Estimates, from a fitted model

For each compound: ML-estimated average volume per atom [Å³/atom]; ML-estimated formation enthalpy [eV/atom]; ML-estimated bulk modulus [GPa]; ML-estimated Young's modulus [GPa]
O4Sr3 = 16.3, -2.7, 89, 110
F7HgSb (P21/c) = 14.6, -2.1, 31.9, 36
C4Cl3F2O4Se4 = 19.3, -0.58, 9.7, 13
Ge4ReSm = 18.5, -0.39, 109, 170
Hg34Se11 = 25, -0.10, 33.7, 27
Br8Mn2Pd (C2/m) = 29, -0.80, 15.0, 20
Ca1.4Ni0.6CO4 = 11.0, -2.4, 105, 120
AgIn6Rb5S27 = 27, -0.65, 20.3, 29
CoGdO3 = 10.5, -2.6, 177, 240
Cd2.9Mg0.1P2 = 23, -0.23, 64, 61
Ti3Bi = 18.8, -0.29, 97, 110
GeH18K4Na2O20S2 = 11.0, -1.5, 26.0, 32
Ru9S7Sb8 (Fm-3m) = 18.1, -0.44, 130, 200
Cs2AsCl3F2 = 29, -2.0, 11.2, 14
Ca3Cl24Tb3Ti2 = 27, -2.3, 20.9, 28
Co4Gd5P14 = 16.7, -1.0, 121, 180
Ni0.96Pt0.04C2S2N2 = 16.2, 0.14, 21.1, 39
F6GeHg = 13.3, -2.3, 28.1, 34
P2Si12Se2Cl21 = 27, -1.1, 11.7, 16
MnN3Na3Sr = 15.7, -0.50, 55, 79
CaHNiSn = 17.1, -0.53, 63, 90
AgSbS3F6 = 17.7, -1.5, 18.3, 20
AsH5C4N2O3 = 11.0, -0.37, 11.2, 17
O8S3Sn = 15.1, -1.3, 15.7, 27
Br2S4Si = 28, -0.49, 10.3, 15
K2SnGeO5 = 15.6, -2.0, 63, 80
Li2CaMnV2O8 (P21/c) = 11.8, -2.6, 79, 100
Br2H10N2OPb7S = 17.7, -0.31, 25.0, 25
F10Fe3Rb = 14.2, -2.7, 40.8, 68
GaTeSe0.35Br6.65 (Pc) = 34, -0.66, 10.7, 15
CsNdGeO4 (Pbcn) = 17.2, -2.7, 68, 80
Pd2Rh = 14.4, 0.04, 212, 200